## rhombohedral LaRh$_{3}$S$_{4}$ in R3m, No. 160
ML-r²SCAN results
Debye temp.: 295 K

## monoclinic BaTi$_{4}$O$_{8}$ in C2/m, No. 12
ML-r2SCAN+U results
33 component of the elastic stiffness tensor in Voigt notation: 126 GPa

## tetragonal BaLa$_{2}$HgO$_{5}$ in I4/mcm, No. 140, neutral missing La atom, La-rich limit
ML-r²SCAN results
unrelaxed defect formation energy: 14.6 eV

## monoclinic Sr$_{7}$CdSn$_{6}$Ir$_{2}$O$_{24}$ in P2, No. 3
ML-HSE results
magnetic polarization J: 0.018 T